Learned estimates of DFT results.

According to ML-r2SCAN with HSE06 band edges, substitutional F on the S site in shandite-type Co3InSnS2 (remark: further charges may be stable) has an acceptor ionization energy (0/−1) of 0.56 eV.
According to ML-r²SCAN, a dilute Ru solute in Zr in P63/mmc has an impurity solution energy relative to its pure element of 0.43 eV.
At the ML-r²SCAN level, amorphous SiO2/HfO2 with an oxide layer of 75% Al and 25% Cs (remark: a learned potential made the glass; this method failed a lab check; the HfO2 is largely crystalline) shows a threshold voltage shift ΔV_th of -0.529 V.
According to ML-r²SCAN, Ba6Ca4Ag5Ru5N5 in P1 has a room-temperature resistivity of 43.8 μΩ cm.
According to ML-r²SCAN, MnSnS3 in P1 has an E_form of -0.65 eV per atom.
According to ML-r2SCAN+rVV10 with HSE06 band edges, Re on Mo's site in WMoS4 in P-3m1 (in the growth that favours it most) (remark: further charges may be stable) has a formation energy ΔE_f with the Fermi level at the center of the bandgap of 0.77 eV.
According to ML-HSE06, Ba9Y3Mg5Nb7O36 in No. 25 has an estimated bandgap energy of 4.32 eV.
According to ML-HSE06, CsK3In4Se4 in No. 47 has an ε_∞ of 6.40.